Estimates for ideal, clean interfaces

ML-predicted r2SCAN+rVV10 predicts that R-3m LaSb5O12(10-14) on Pca21 ZrO2(110) has a work of separation of 1.38 J m-2.